Compound  Space group  Method  Result
GeO24P6Ti3V2  R3  ML-r2SCAN+U  distance to the next valence band of its spin 0.011 eV
HgSnTe4Tl2  I-42m  ML-r2SCAN and r2SCAN+rVV10  electronic polarisability 50.5 Å³ per formula unit
Pt24Rh3RuZr4  Immm  ML-r²SCAN  volume 15.8 Å³/atom
Sr4SbPO  I4mm  ML-r²SCAN  largest longitudinal e 0.63 C/m²